Estimates, from a fitted model

Columns: ML-estimated Young's modulus [GPa]; ML-estimated thermal conductivity [W/(m K)]; ML-estimated shear modulus [GPa]; ML-estimated hardness H [HV]
CeSrCuS3 78 1.22 30.3 262
BaO0.8S0.2 77 1.76 29.5 286
ditungsten nitride (W2N) (P-31m) 375 22.7 148 1685
Mn0.52Te3.48 39.1 1.70 15.5 91
Yb2CO4 135 3.90 51 782
KSAuO 26.8 1.30 10.2 139
Lu3Ga5S12 76 2.13 28.8 420
DyNiAs 142 8.3 55 510
Pr3V4Si9C2 227 4.11 95 910
BaTi3AlN 128 2.66 50 642
YRh3B0.2C0.8 197 5.9 75 507
CdNiGe (Pnma) 113 31.7 42.0 427
Nb1.9Mn1.1 (P63/mmc) 197 17.3 72 885
Mn0.07Co0.93 212 63 81 216
AlCo3C2 254 10.4 98 865
Ti15V3C13N5 463 25.0 192 2924